Estimates, from a fitted model

Columns: ML-estimated bandgap [eV]; ML-estimated melting point T_m [K]
Cr2Ga4Te2Se11: 1.28, 1053
Tb3Fe0.1Ga1.6O0.42S6.58: 2.13, 1508
Al2Fe3Ge3: 0.18, 1226
BaY4Au2S2O8: 2.41, 1722
BaTb2CaO5: 4.71, 2272
Li2NiV2S7: 0.72, 1022
NbAl0.95Ga0.05O4: 4.57, 1877
NaGa(WO4)2: 4.06, 1256
MgAg2SnTe4: 1.00, 971
In0.9Ga0.1P: 1.48, 1260
Cs2ZrPbSe4: 1.68, 1247
Sm6Mn2Pt6S8O21: 2.02, 1445
GaS2NCl4: 3.35, 303
Cs2KInF6: 7.57, 1304
Mg0.9991Ca0.0009Se: 4.82, 1920
Al0.8Ga0.2N: 5.32, 2465
Ag0.08Tl1.92Co2B12O21: 3.41, 1130
Ca4ZnSn2TeS8: 2.25, 1302
Ta0.1P6.12Mn0.73S2.05: 0.98, 1013
Li2Zn0.9Cd0.1ZrO4: 4.69, 1703
Cs0.6K1.4TiF6: 5.69, 818
Cs2Sn(AsSe3)2: 1.48, 774
CsYGeSe4 (P2_12_12_1): 2.25, 1222
Sr2Te0.5W0.5O5: 3.71, 1944
Cs2SiI5.1Cl0.9: 2.17, 678
BeAg2SiSe3.9Sn0.1: 2.58, 1099
Ga0.68In0.32As0.16Sb0.84: 0.48, 909
NaNdAs0.4In3.6S8: 2.10, 1214
In2SiPbO6: 3.40, 1563
Rb2Y6SeS11: 2.20, 1619
CsNbWS6: 1.70, 1152
GaAs0.997Sb0.003: 1.39, 1471